ML estimates for real and hypothetical materials:

ML-r²SCAN+D3 predicts that glassy Ge40Al14S38Te8 (remark: a learned potential made the glass) has a formation energy per atom of -0.38 eV/atom.